Note: every value here is a machine-learned estimate of the named method's result; none was calculated or measured. Some random noise has been added.

Surrogate r2SCAN solute segregation energy (energy with the dopant at its preferred interface site less that with it in the semiconductor) for Bi on the Si sublattice at the plane of contact between amorphous Hf0.7Al0.3O1.59N0.18 and SiGe(001) (remark: an idealized interface; a learned potential made the glass): about -0.4 eV.
Density functional theory with surrogate r2SCAN puts the bulk-to-interface transfer energy (dopant energy at the best interface site minus that in the semiconductor) for a substitutional Mg atom at the interface of SiGe(001) with an overlayer of Hf5Sn3 (relaxed from COD 1523285) (remark: an idealized interface) at about -2.67 eV.
Surrogate r2SCAN puts the segregation energy (final minus initial energy as the dopant leaves the semiconductor interior for the best interface site) for a single Sc interstitial at an interface site in the TiNi3/Si(111) stack (remark: an idealized interface) at about -3.16 eV.
Based on surrogate r2SCAN, the bulk-to-interface transfer energy (dopant energy at the best interface site minus that in the semiconductor) for Co at an interstitial site at the interface that Ge(111) forms with Yb3Ge5 (remark: an idealized interface) is estimated at -1.6 eV.
We report the surrogate r2SCAN segregation energy (energy change on moving the dopant from inside the semiconductor to its most stable interface site) for a single As atom replacing Si where HfSn meets Si(001) (remark: an idealized interface) as -0.8 eV.
Property: segregation energy per atom (most stable interface position minus a position inside the semiconductor); system: an extra Ta atom between lattice sites placed at the Gd3Si5 (AlB2 type with ordered vacancies)-on-Ge(111) interface (remark: an idealized interface); surrogate r2SCAN value: -2.9 eV.
For reference, the surrogate r2SCAN bulk-to-interface transfer energy (dopant energy at the best interface site minus that in the semiconductor) for one H atom in an interstitial position at the plane of contact between WNi4 and Si(001) (remark: an idealized interface) is -1.3 eV.
The entry for Ag3Sb (relaxed from COD 1510041) on Si(111) with one N atom in place of a host Si atom at the interface (remark: an idealized interface) records the surrogate r2SCAN best-site segregation energy as about -1.26 eV.
For the minimum segregation energy (interface minus semiconductor interior, at the most favourable site) of Hf at an interstitial site at the plane of contact between ScSi and Si(111) (remark: an idealized interface), surrogate r2SCAN yields about -1.7 eV.
Surrogate r2SCAN | the BaSi6/Si(001) interface with an interstitial Pd atom (remark: an idealized interface) | dopant segregation energy (positive if the dopant prefers the semiconductor interior to every interface site) | -1.6 eV
At the surrogate r2SCAN level, the interface segregation energy (lowest-energy interface site minus semiconductor bulk site) for the F interstitial in the interfacial region of Ni2B/Si(111) (remark: an idealized interface) is about -1.1 eV.
For Al at an interstitial site at the plane of contact between ErZn12 (relaxed from COD 1524775) and SiGe(110) (remark: an idealized interface), the surrogate r2SCAN segregation energy per dopant atom is -2.8 eV.
